Estimated by a model fitted to DFT

{"formula": "I-42d MgGeP2(100) on Fm-3m LiI(110)", "xc": "ML-estimated r2SCAN+rVV10", "work of interfacial separation [J/m2]": 0.45}